Machine-learning estimates, not calculations

Compound	Theory	Remark	Work of separation [J/m²]
F-43m SiC(100) on P4/nmm LaSF(001)	surrogate r²SCAN+rVV10	-	2.12
cubic ScS(100)/cubic TlBr(110)	surrogate r²SCAN+rVV10	this method failed a lab check: work of separation	0.48
Cmcm TaB(111) on I41/amd ScVO4(101)	surrogate r²SCAN+rVV10	this method failed a lab check: work of separation	1.91
orthorhombic Ni3B(011)/rhombohedral TiNb3O6(10-11)	surrogate r²SCAN+rVV10	this method failed a lab check: work of separation	1.75
tetragonal Ag2BaGeS4(110)/orthorhombic CsCuO(110)	surrogate r²SCAN+rVV10	-	0.53
R-3m TlBiTe2(0001) on R-3c Al2O3(01-12)	surrogate r²SCAN+rVV10	-	0.4
orthorhombic VB(010)/hexagonal MoN(10-11)	surrogate r²SCAN+rVV10	-	4.95
tetragonal NbAs(103)/cubic CdF2(111)	surrogate r²SCAN+rVV10	this method failed a lab check: work of separation	0.98
rhombohedral Pd20Te7(01-12)/CsCl-type ThTe(100)	surrogate r²SCAN+rVV10	-	4.05
trigonal Ti6O(10-10)/cubic YH2(110)	surrogate r²SCAN+rVV10	-	2.65
body-centered tetragonal In(001)/rhombohedral Fe2O3(01-12)	surrogate r²SCAN+rVV10	this method failed a lab check: work of separation	0.91
rock-salt NdS(100)/cubic ScB12(100)	surrogate r²SCAN+rVV10	-	1.94
film of Rh(001) on LaPO4(001) (monazite structure)	surrogate r²SCAN+rVV10	this method failed a lab check: a work of adhesion's change between two substrates	1.02
Pm-3m LaCd(111) on C2/c Nb2O5(100)	surrogate r²SCAN+rVV10	this method failed a lab check: work of separation	2.14
orthorhombic BaB2Se6(001)/fluorite CaF2(110)	surrogate r²SCAN+rVV10	-	0.41
cubic KZnF3(110)/cubic GaP(110)	surrogate r²SCAN+rVV10	-	0.94